# Machine-learning estimates (not first-principles results)

tetragonal Li4V2TePb3O14 (#107) by ML-r²SCAN+rVV10 => ΔHf -1.99 eV atom⁻¹
tetragonal La8Zn (#139), (110) facet by ML-RPBE => OH adsorption energy (RPBE) -1.99 eV
Hg0.625Cd0.375Se/Hg0.1875Zn0.8125S0.0625Te0.9375 on ZnTe(001) by ML-HSE06 with spin–orbit coupling (remark: this method failed a lab check) => valence band lineup (Hg0.625Cd0.375Se measured from Hg0.1875Zn0.8125S0.0625Te0.9375) -0.40 eV
a-Ge7Sb15Te78 by an ML model of a learned potential => mass per unit volume 5.86 g/cm³
hexagonal ordered Ge0.75Si0.25O2 (#186), (10-10) facet, from the bulk band edges by ML-HSE06 => VBM depth below vacuum 9.69 eV
triclinic Al4Ge9SiO26 (#1) by ML-r²SCAN+rVV10 => hole eff. mass 7.6 mₑ
tetragonal SrMnAl12Ni8 (#137), V(Ni)^{0} center, Ni-rich chemical potentials by ML-r2SCAN => defect formation energy 1.23 eV
cubic Co7As (#225) by ML-r2SCAN => predicted band-gap energy 0.00 eV
AuSn2S4 (Fd-3m) by ML-r2SCAN => predicted band-gap energy 0.00 eV
ZrN on Ge(110) by ML-r²SCAN with HSE06 band edges (remark: this method failed a lab check) => ΦBn 0.66 eV
a-SiO2/a-HfO2 interface with Eu–Mg oxide interlayer (cation ratio 75:25) by ML-r2SCAN (remark: a learned potential made the glass; this method failed a lab check; the HfO2 is largely crystalline) => threshold voltage shift ΔVth -0.402 V
monoclinic Ge3Mo2O12 (#14), F(O) center, in the growth limit that most favours this defect by ML-r²SCAN with HSE06 band edges (remark: further charges may be stable) => defect formation energy E^f for a mid-gap Fermi level -0.64 eV
Y0.5Bi0.5LuO3/LaSc0.25Lu0.75O3 on LaGaO3(001) by an ML model of a dielectric-dependent hybrid with spin–orbit coupling (remark: this method failed a lab check) => valence band lineup (Y0.5Bi0.5LuO3 measured from LaSc0.25Lu0.75O3) 0.73 eV
orthorhombic PrRhZn (#62), (100) facet by ML-r2SCAN => work function Φ 2.71 eV
hexagonal Mn12Cr3W (#191) by ML-r²SCAN, quasi-harmonic to first order => direction-averaged linear expansion coefficient αL(300 K) computed with the r2SCAN functional 13.9 10⁻⁶/K
a-Ga27Te61S12 by ML-r²SCAN with HSE06's shift (remark: a learned potential made the glass; this method failed a lab check) => predicted Eg (Tauc) 0.73 eV
monolayer MoS2 supported on Pt3Sn (111) by ML-r²SCAN+rVV10 with HSE06 band edges (remark: this method failed a lab check) => ΦBn 0.69 eV
CaYAuMg3 (Fmmm) by ML-r2SCAN => plasma energy ħω_p 3.73 eV
rhombohedral CdGe7Te8 (#160), temperature: 300 by ML-r²SCAN+rVV10 => isotope-pure κph at T = 300 K, averaged over directions (BTE, r2SCAN) 1.38 W m-1 K-1
LaScO3/NaSbO3 heterostructure on a (001) LaInO3 substrate by an ML model of a dielectric-dependent hybrid with spin–orbit coupling (remark: this method failed a lab check) => conduction band lineup (NaSbO3 measured from LaScO3) -3.95 eV
tetragonal YMgPd2 (#123) by ML-r2SCAN => plasma energy ħω_p 6.10 eV
orthorhombic Y2GeTaN5 (#36) by ML-r2SCAN => ΔHf -1.32 eV atom⁻¹
orthorhombic Y4RuAg3 (#51) by ML-r2SCAN => predicted band-gap energy 0.00 eV
trigonal CaMnO2 (#152) by ML-HSE06 => static relative permittivity 12.1
triclinic Ba23PbMo8O48 (#1) by ML-HSE06 => high-frequency dielectric constant 4.02
monoclinic Fe5Nb3O15 (#15), (111) facet by ML-r2SCAN => VBM depth below vacuum 6.51 eV
AlGaAs (18.75% Al)/In0.25Ga0.75As0.5P0.5 heterostructure on a (001) Si substrate by ML-HSE06 with spin–orbit coupling (remark: this method failed a lab check) => valence band lineup (Al0.1875Ga0.8125As measured from In0.25Ga0.75As0.5P0.5) 0.09 eV
monoclinic As2TeS2 (#15) by ML-r2SCAN => isotope-pure κph at T = 300 K, averaged over directions (BTE, r2SCAN) 1.47 W m-1 K-1
orthorhombic LaCuMgSe3 (#46) by ML-r2SCAN => ion-clamped dielectric constant (r²SCAN) 8.1
P63/mmc Sr(0001) on Fm-3m TiC(100) by ML-r²SCAN+rVV10 (remark: this method failed a lab check) => work of separation 1.52 J m⁻²
orthorhombic NaThN2H (#18) by ML-r2SCAN => static relative permittivity 19.0
monoclinic Hf2ScGa2Fe2Co2Ge2 (#5) by ML-r2SCAN => predicted band-gap energy 0.00 eV